Approximate values from a learned model for known or invented materials:

[ML-RPBE] Ag1 H1 Hf1(001) [P4/nmm, #129]: ΔE_N (RPBE) = -0.16 eV
[ML-r²SCAN] Hf [P6_3/mmc, #194], dilute Al solute: dissolution energy from the elemental solute = -0.63 eV
[ML-r²SCAN+rVV10] amorphous Ta62Y24Mg14 oxide (remark: a learned potential made the glass): elastic modulus = 103 GPa
[ML-LDA] Mg2AlTaN4 [Pc], (010) surface: specific surface energy = 1.83 J/m2
[ML-r²SCAN+rVV10] gold(111) in contact with platinum silicide (111) (remark: this method failed a lab check): ideal work of separation = 2.25 J/m2
[ML-r²SCAN+D3] glassy Si–As–Te–Se (15 at.% Si, 43 at.% As, 9 at.% Te and 33 at.% Se) (remark: a learned potential made the glass): ΔEf = -0.07 eV atom⁻¹
[ML-r²SCAN+rVV10] Ca1 K2 Se4 Th1 [P2_1, #4]: electron effective mass m* = 0.95 m_e
[ML-r²SCAN+rVV10 with HSE06 band edges] ordered ZnSnAs1.5P0.5 [C2, #5], Fe_Zn center (remark: further charges may be stable): E(0/-) - E_VBM = 0.92 eV